Surrogate-model predictions

Task: estimate the ML-predicted DFT-r2SCAN result for Cd migration by the interstitial mechanism in Sc2O3 (Ia-3) (bixbyite, charge +2).
Answer: migration barrier 1.34 eV

Q: What does surrogate DFT-r2SCAN give for Pd migration by the vacancy mechanism in TiN (Fm-3m) (rock-salt, on N's site, paired with a vacancy of N)?
A: The migration barrier is 3.38 eV.

Q: What does estimated DFT-HSE06 give for Beᵢ diffusion in zincblende ZnSe (F-43m) (charge state +2)?
A: The migration barrier is 0.73 eV.

Q: What does estimated DFT-HSE06 give for C migration by the interstitial mechanism in GeO2 (P3121) (α-quartz, charge 0)?
A: The migration barrier is 2.13 eV.

Q: What does ML-estimated DFT-r2SCAN give for Bi migration by the interstitial mechanism in Ga2O3 (C2/m) (β-phase, charge +3)?
A: The migration barrier is 1.27 eV.

Task: estimate the surrogate DFT-r2SCAN result for Cd migration by the vacancy mechanism in SiC (F-43m) (3C, on Si's site, paired with a vacancy of Si, charge -1).
Answer: migration barrier 4.3 eV

Task: estimate the surrogate DFT-r2SCAN result for Mnᵢ diffusion in monoclinic ZrO₂ (P2₁/c) (charge state +1).
Answer: migration barrier 2.87 eV

Task: estimate the ML-estimated DFT-r2SCAN result for Coᵢ diffusion in zincblende ZnTe (F-43m) (charge state 0).
Answer: migration barrier 0.33 eV

Task: estimate the ML-predicted DFT-HSE06 result for Bᵢ diffusion in diamond-cubic Si (Fd-3m) (charge state +3).
Answer: migration barrier 0.58 eV

Q: What does ML-estimated DFT-r2SCAN give for Re migration by the vacancy mechanism in ZrN (Fm-3m) (rock-salt, on N's site, paired with a vacancy of N)?
A: The migration barrier is 3.8 eV.

Q: What does ML-predicted DFT-r2SCAN give for diffusion of W-site La via W vacancies in bcc W (Im-3m)?
A: The migration barrier is 2.25 eV.

Task: estimate the ML-predicted DFT-r2SCAN result for Pᵢ diffusion in ordered ferroelectric Hf₀.₅Zr₀.₅O₂ (Pc) (charge state +1).
Answer: migration barrier 1.03 eV

Task: estimate the estimated DFT-r2SCAN result for interstitial vanadium diffusion in wurtzite BeO (P6₃mc) (charge state +2).
Answer: migration barrier 1.7 eV

Q: What does surrogate DFT-r2SCAN give for Znᵢ diffusion in cuprite Cu₂O (Pn-3m) (charge state +2)?
A: The migration barrier is 0.32 eV.

Q: What does estimated DFT-r2SCAN give for Cu migration by the vacancy mechanism in TiC (Fm-3m) (rock-salt, on C's site, paired with a vacancy of C)?
A: The migration barrier is 4.31 eV.

Q: What does ML-predicted DFT-r2SCAN give for Ptᵢ diffusion in zincblende CdTe (F-43m) (charge state +2)?
A: The migration barrier is 0.78 eV.

Task: estimate the surrogate DFT-HSE06 result for diffusion of O-site C via O vacancies in α-quartz SiO₂ (P3₂21) (charge state +2).
Answer: migration barrier 3.77 eV

Q: What does surrogate DFT-r2SCAN give for Nᵢ diffusion in orthorhombic YF₃ (Pnma) (charge state -1)?
A: The migration barrier is 0.85 eV.

Task: estimate the ML-DFT-r2SCAN result for He migration by the interstitial mechanism in Au (Fm-3m) (fcc).
Answer: migration barrier 0.17 eV

Q: What does ML-DFT-r2SCAN give for Pdᵢ diffusion in wurtzite ZnO (P6₃mc) (charge state +2)?
A: The migration barrier is 0.98 eV.

Q: What does ML-estimated DFT-r2SCAN give for diffusion of Ge-site Nb via Ge vacancies in diamond-cubic Ge (Fd-3m) (charge state +1)?
A: The migration barrier is 1.57 eV.

Q: What does surrogate DFT-HSE06 give for diffusion of Y-site Re via Y vacancies in rhombohedral YOF (R-3m) (charge state +1)?
A: The migration barrier is 3.53 eV.

Q: What does ML-estimated DFT-HSE06 give for Tiᵢ diffusion in β-Si₃N₄ (P6₃/m) (charge state 0)?
A: The migration barrier is 0.63 eV.

Q: What does surrogate DFT-HSE06 give for Mnᵢ diffusion in tetragonal SnO (P4/nmm) (charge state +3)?
A: The migration barrier is 0.75 eV.